# ML estimates for known or invented materials (not calculations)

Crystal	Space group	Theory	Shear modulus [GPa]
Sc2Re3Ni	P63/mmc	ML-DFT-r2SCAN	79
Ir2GaAu3	Amm2	ML-DFT-r2SCAN	45.4
AlRhBO4	Pnma	ML-r²SCAN+U	120
KMnI3	Pnma	ML-r²SCAN+U+rVV10	9.8